Calculated results with some random noise added

## monoclinic ZrO2, vacancy–chlorine complex (V(O)–Cl(O))
approximate HSE06 results
binding energy E_b (Cl(O)^{•} + V(O)^{••} → (Cl(O)–V(O))^{•••}, positive means attraction): 0.53 eV

## HfZrO4 (Pc), oxygen–tungsten complex (O(i)–W(Hf)), modeled as an ordered alloy
approximate HSE06 results
remark: W_Hf–O_i(-6) may not be converged; some electrons of W_Hf–O_i(-6) may be the host's own; some electrons of W_Hf(-6) may be the host's own; W_Hf(-6) may not be converged; the host may rearrange around W_Hf(-6)
binding energy E_b (E_F at the CBM, positive means attraction): -0.12 eV

## wurtzite AlN, zinc–yttrium complex (Zn(Al)–Y(Al))
approximate HSE06 results
binding energy E_b (Y(Al)^{×} + Zn(Al)^{•} → (Y(Al)–Zn(Al))^{•}, positive means attraction): 0.13 eV

## 4H-SiC (P6_3mc), boron–arsenic complex (B(C)–As(Si))
approximate HSE06 results
binding energy E_b (neutral defects, positive means attraction): 3.98 eV

## anatase TiO2, nitrogen–aluminum complex (N(O)–Al(Ti))
approximate HSE06 results
binding energy E_b (Al(Ti)′ + N(O)′ → (Al(Ti)–N(O))′′, positive means attraction): -0.57 eV

## BN (F-43m), silicon–beryllium complex (Si(B)–Be(B))
approximate HSE06 results
binding energy E_b (E_F at the CBM, positive means attraction): 0.54 eV

## α-quartz SiO2 (P3221), Zr on Si's site next to interstitial K
approximate HSE06 results
binding energy E_b (E_F at the VBM, positive means attraction): 0.35 eV

## monoclinic HfO2 (P2_1/c), strontium–nitrogen complex (Sr(Hf)–N(O))
approximate HSE06 results
remark: the host may rearrange around N_O–Sr_Hf(+4); N_O–Sr_Hf(+4) may not be converged; the host may rearrange around N_O(+6); N_O(+6) may not be converged; the host may rearrange around Sr_Hf(+2)
binding energy E_b (Fermi level at the host's own trapped hole's level, positive means attraction): 0.67 eV

## diamond cubic Si, copper–aluminum complex (Cu(i)–Al(Si))
approximate HSE06 results
binding energy E_b (E_F at midgap, positive means attraction): 0.65 eV

## alpha-Al2O3 (R-3c), Ca on Al's site next to Zr on Al's site
approximate HSE06 results
binding energy E_b (Ca(Al)′ + Zr(Al)^{•} → (Ca(Al)–Zr(Al))^{×}, positive means attraction): 0.8 eV

## wurtzite GaN (P6_3mc), boron–aluminum complex (B(Ga)–Al(Ga))
approximate HSE06 results
binding energy E_b (Al(Ga)^{×} + B(Ga)^{•} → (Al(Ga)–B(Ga))^{•}, positive means attraction): -0.09 eV